At the ML-DFT (r2SCAN) level, the (10-14) surface of KCuS6 (R-3m) (from the bulk band edges) shows an ionization potential of 4.9 eV.
According to ML-hybrid DFT (HSE06), the (01-12) surface of Co2BPSe6 (R3) (from the bulk band edges) has an ionization potential of 5.8 eV.
According to ML-hybrid DFT (HSE06), the (1 1 0) facet of Al<sub>2</sub>Br<sub>8</sub>Ti (C2/c, #15) (from the bulk band edges) has an ionization potential of 6.6 eV.
At the ML-DFT (r2SCAN) level, the (061) surface of ZnInAlO4 (Cmcm) (from the bulk band edges) shows an ionization potential of 6.7 eV.
According to ML-r2SCAN+U, the (0 1 1) facet of Ni<sub>7</sub>O<sub>21</sub>Sr<sub>9</sub> (P1, #1) (from the bulk band edges) has an ionization potential of 4.4 eV.
At the ML-r2SCAN+rVV10 level, the (1 0 1) facet of AlBe<sub>2</sub>KTe<sub>4</sub> (I-42m, #121) (from the bulk band edges) shows an ionization potential of 4.9 eV.
At the ML-hybrid DFT (HSE06) level, the (2 0 -1) facet of O<sub>3</sub>Sc<sub>2</sub> (C2/m, #12) (from the bulk band edges) shows an ionization potential of 7.9 eV.
At the ML-hybrid DFT (HSE06) level, the (0001) facet of IrO<sub>6</sub>SrV (P312, #149) (from the bulk band edges) shows an ionization potential of 4.2 eV.
According to ML-hybrid DFT (HSE06), the (1 1 0) facet of F<sub>3</sub>Ga (Cmcm, #63) (from the bulk band edges) has an ionization potential of 12.1 eV.
At the ML-hybrid DFT (HSE06) level, the (1 0 -1) facet of Ba<sub>2</sub>CaMoO<sub>6</sub> (C2/m, #12) (from the bulk band edges) shows an ionization potential of 6.7 eV.
At the ML-hybrid DFT (HSE06) level, the (0 1 1) facet of Ba<sub>7</sub>Cl<sub>2</sub>F<sub>12</sub> (P2, #3) (from the bulk band edges) shows an ionization potential of 7.6 eV.
At the ML-r2SCAN+U level, the (3-2-12) facet of MnO<sub>4</sub>SiZn (R-3, #148) (from the bulk band edges) shows an ionization potential of 6.2 eV.
According to ML-DFT (r2SCAN), the (1 1 1) facet of As<sub>4</sub>GeS<sub>8</sub> (F-43m, #216) (from the bulk band edges) has an ionization potential of 5.4 eV.
At the ML-hybrid DFT (HSE06) level, the (001) surface of ZnSiP2 (I-42d) (from the bulk band edges) shows an ionization potential of 6.2 eV.
At the ML-DFT (r2SCAN) level, the (01-18) facet of Al<sub>2</sub>B<sub>2</sub>CaO<sub>7</sub> (R-3c, #167) (from the bulk band edges) shows an ionization potential of 7.5 eV.
At the ML-hybrid DFT (HSE06) level, the (1 0 0) facet of Si<sub>2</sub>Te<sub>3</sub> (C2, #5) (from the bulk band edges) shows an ionization potential of 5.6 eV.